Properties predicted by machine learning for known or invented materials (not calculations)

CaRuSi in P213 by ML-PBEsol with spin–orbit coupling -> ρ(300 K) 65 μΩ·cm
CaCu4N2 in P42/mnm by ML-PBEsol with spin–orbit coupling -> ρ(300 K) 21 μΩ·cm